Values estimated by a neural network for known or invented materials

Co7 Hf4 Si6 (space group #229) by ML-r2SCAN meta-GGA → predicted Eg 0.00 eV
As1 Hf1 Rh1 (space group #194) by ML-r2SCAN meta-GGA (remark: without LO-TO splitting) → ω_max(Γ) 243 cm-1
glassy ZrNbBOx (Zr:Nb:B = 83:9:8) by ML-r2SCAN with HSE06's shift (remark: a learned potential made the glass; this method failed a lab check) → predicted optical band gap (Tauc) 4.62 eV
Be2 Cu3 Ga3 Hg2 Sb10 (space group #1) by ML-r2SCAN+rVV10 → formation energy -0.01 eV/atom